Q: What does ML-r²SCAN give for TaSnGaBa₂ON₂ (P4/nmm, No. 129)?
A: The shear elastic modulus is 41.5 GPa.

Task: estimate the ML-r2SCAN+U+rVV10 result for Bi₂CuGd₂BaO₈ (P-42₁m, No. 113).
Answer: shear elastic modulus 52 GPa

Q: What does ML-r²SCAN give for Hg₃Zn₃AlYTeO₁₂ (P3m1, No. 156)?
A: The shear elastic modulus is 39.9 GPa.

Q: What does ML-r²SCAN give for CaLaNiGe₄Pd (C2/m, No. 12)?
A: The shear elastic modulus is 41.4 GPa.